Surrogate-model predictions

According to ML-predicted r2SCAN, vacancy-mediated Cl_O (V_O partner) in the -1 charge state in Al2O3 [R-3c] (corundum) has a migration enthalpy of 5.23 eV.

At the ML-predicted r2SCAN level, interstitial P in charge state +1 in MgO [Fm-3m] (rock-salt) shows an energy barrier for diffusion (excluding formation) of 1.35 eV.

At the surrogate HSE06 level, interstitial vanadium diffusion in hafnium(IV) oxide [P21/c] (monoclinic, triply positive) shows a migration barrier of 2.53 eV.

According to ML-r2SCAN, As migration by the interstitial mechanism in Y3Al5O12 [Ia-3d] (garnet, charge +1) has an activation energy for migration of 0.8 eV.